Rough figures, taken from calculations and perturbed at random.

The value we adopt for the approximate r²SCAN binding energy (positive if they attract) (W_Mo(0) + v_Mo(-3) → W_Mo–v_Mo(-3)) of a W_Mo-V_Mo pair in 2H-MoS2 (remark: W_Mo–v_Mo(-3) may not be converged; v_Mo(-3) may not be converged) is about 0.44 eV.
For the free energy of segregation to grain boundaries of H dissolved in Mo at 600 K, approximate r²SCAN yields -0.73 eV.
For the segregation energy per defect for the Ir Σ5(210) grain boundary with P at interstitial site 1, the approximate r2SCAN (VASP, on a learned potential's structure, cutoff ev: 450, mesh ang: 32) value is about -2.13 eV.
In the approximate r2SCAN+rVV10 description of Pmn21 Cu2HgSiS4(110) on a P63/m Ba4Ta2O9(10-12) substrate, the work of separation is about 0.64 J/m².
The approximate HSE06 number for the migration barrier (along [1 0 1]) of Cr_i migration in monoclinic HfO2 (q = +3, unpaired electrons: 3) is about 2.8 eV.
[approximate PBE0] The transition level above valence band (0/-1) for a Ga_Hf-Sr_Hf pair in ordered Hf0.5Zr0.5O2 (Pc, ordered mixed crystal) (remark: the host may rearrange around Ga_Hf–Sr_Hf(0); the host may rearrange around Ga_Hf–Sr_Hf(-1)) is about 1.38 eV.
